Estimates for ideal, clean interfaces

Pnma SrY2O4(001) on Pmc21 ScAlN2(110) [wurtzite (10-10)] by estimated r2SCAN+rVV10 => work of interfacial separation 1.87 J/m²
CuZn (110)/TiO2 (100) (rutile type) interface by estimated r2SCAN+rVV10 (remark: this method failed a lab check: a work of adhesion's change between two substrates) => work of separation (WoS) 0.57 J/m²
P6_3/mmc VP (10-10)/F-43m SiC (111)B interface by estimated r2SCAN+rVV10 (remark: this method failed a lab check: work of separation) => work of interfacial separation 2.38 J/m²
P21/m Pt6Si5(001) on Imma MgB7(001) by estimated r2SCAN+rVV10 (remark: this method failed a lab check: work of separation) => work of interfacial separation 3.39 J/m²
Pnma TiSi (110)/Pnma Sr3GeO (100) interface by estimated r2SCAN+rVV10 (remark: this method failed a lab check: work of separation) => work of interfacial separation 1.65 J/m²
Cd(0001) on SiC(10−10) (4H structure) by estimated r2SCAN+rVV10 (remark: this method failed its lab check) => work of separation (WoS) 1.75 J/m²
Pm-3m PdCu3 (100)/Pnma Ni2Si (100) interface by estimated r2SCAN+rVV10 => work of interfacial separation 3.74 J/m²
P6/mmm CoSn (10-10)/P6_3/mmc Zr (0001) interface by estimated r2SCAN+rVV10 => work of interfacial separation 3.6 J/m²
P2_1/m HfTe3 (001)/Pm-3m SrMg (111) interface by estimated r2SCAN+rVV10 => work of interfacial separation 1.37 J/m²
Pm-3m LaPb3 (111)/Cmcm BaZnOS (110) interface by estimated r2SCAN+rVV10 (remark: this method failed a lab check: work of separation) => work of interfacial separation 1.08 J/m²
P6/mmm ScB2(11-20) on Pm-3m TbHg(100) by estimated r2SCAN+rVV10 => work of interfacial separation 2.99 J/m²
C2/m AlNbO4 (110)/Fm-3m RbI (110) interface by estimated r2SCAN+rVV10 => work of interfacial separation 0.58 J/m²